Rough figures, taken from calculations and perturbed at random.

[approximate HSE06] The dopant energy in bulk AlN relative to bulk GaN for Mg_Al or Mg_Ga at the AlN/GaN(0001) interface (2.85×10¹⁴ per cm²) is about 0.20 eV.
What does approximate r²SCAN give for the Gibbs energy of GB segregation of the Ru host with Ba solute at T = 850 K? -1.1 eV.
The approximate HSE06 migration barrier in the (0 0 1) plane for B_i diffusion in wurtzite gallium nitride (charge state +3) is 1.51 eV.
The valence-band offset (Mo0.25W0.75Se2 minus YOI) that approximate r2SCAN+rVV10 with HSE06 band edges assigns to YOI/W0.75Mo0.25Se2 bilayer (remark: this method failed a lab check: barrier for holes) is about 1.26 eV.
What does approximate r2SCAN+rVV10 with HSE06 band edges give for the conduction-band offset (SiH minus WSTe) of SiH/WSTe bilayer? 0.21 eV.
In the approximate r2SCAN+rVV10 with HSE06 band edges description of I-42d CuAlS2(110) on Pn-3m SiC2N4(110), the conduction-band offset (CuAlS2 minus SiC2N4) is about -0.44 eV.
Result for La on Hf's site next to Si on Hf's site in monoclinic HfO2 (P21/c), approximate HSE06 level, metastable (1+/0) charge transition level below the CBM: 4.91 eV.
Evaluating the segregation energy relative to the bulk for B_Si at the a-Ti0.50Si0.50/Si contact (plane 3, site 1, 4 Si neighbours, sample 21) with approximate r2SCAN (VASP, relaxed, k points: 6) gives about -0.45 eV.
With exchange and correlation described by approximate r²SCAN, the per-defect segregation energy for a Σ9(114) grain boundary in Mo with O at interstitial site 2 is -1.9 eV.
The ideal work of separation that approximate r2SCAN+rVV10 assigns to TmMg(110)/Co2AlSi2(11-20) is 3.41 J/m².
Approximate r2SCAN+rVV10 | cubic GeTe(100)/cubic ZrO2(111) | ideal work of separation | about 0.10 J/m²
Within approximate r²SCAN, the (2+/0) charge transition level above the VBM for a P–As defect pair (P_Si–As_Si) in low quartz (silica) (remark: the host may rearrange around As_Si–P_Si(0)) comes to 2.13 eV.
We report the approximate HSE06 pairing energy (positive = bound) for neutral defects for a vacancy–Ta defect pair (V_W–Ta_W) in 2H-tungsten diselenide (P63/mmc, hexagonal) as about 0.93 eV.
